Estimates for ideal, clean interfaces

According to surrogate r2SCAN+rVV10, hexagonal Co(10-10) deposited on trigonal Ta₂C(01-11) has a work per unit area to separate the interface into two free surfaces of 4.02 J/m2. According to surrogate r2SCAN+rVV10, P63/mmc Ti2AlC(0001) on Pm-3m Fe4N(111) has a work per unit area to separate the interface into two free surfaces of 5.21 J/m2. At the surrogate r2SCAN+rVV10 level, hexagonal WC(10-11) deposited on cubic LaAlO₃(100) (remark: this method failed a lab check: work of separation) shows a work per unit area to separate the interface into two free surfaces of 2.39 J/m2. According to surrogate r2SCAN+rVV10, bcc W(110) deposited on rhombohedral RbSmSe₂(10-14) (remark: this method failed a lab check: work of separation) has a work per unit area to separate the interface into two free surfaces of 1.53 J/m2. According to surrogate r2SCAN+rVV10, cubic LaZn(110) deposited on tetragonal TaMoN(001) has a work per unit area to separate the interface into two free surfaces of 1.86 J/m2. At the surrogate r2SCAN+rVV10 level, cubic TiIr₃(100) deposited on C15 HfMo₂(100) shows a work per unit area to separate the interface into two free surfaces of 6.07 J/m2. According to surrogate r2SCAN+rVV10, P63/mcm Y5Si3(10-10) on P63/mmc Er(10-11) has a work per unit area to separate the interface into two free surfaces of 2.48 J/m2. At the surrogate r2SCAN+rVV10 level, orthorhombic FeSe₂(010) deposited on cubic RbCl(100) shows a work per unit area to separate the interface into two free surfaces of 0.25 J/m2. At the surrogate r2SCAN+rVV10 level, TiO₂(101) (I4₁/amd) deposited on monoclinic Cu₂SiS₃(010) shows a work per unit area to separate the interface into two free surfaces of 1.26 J/m2. At the surrogate r2SCAN+rVV10 level, orthorhombic CoGe₂(111) deposited on CrB-type NiB(111) shows a work per unit area to separate the interface into two free surfaces of 2.31 J/m2. At the surrogate r2SCAN+rVV10 level, Fm-3m TaN(100) on P4/nmm ThOTe(001) (remark: this method failed a lab check: work of separation) shows a work per unit area to separate the interface into two free surfaces of 0.78 J/m2. At the surrogate r2SCAN+rVV10 level, fcc Cu(110) deposited on orthorhombic TiSi(110) shows a work per unit area to separate the interface into two free surfaces of 3.17 J/m2.